Rough figures, taken from calculations and perturbed at random

alpha-Al2O3 [R-3c], Ga on Al's site by approximate HSE06 -> transition level above valence band (+1/0) 0.38 eV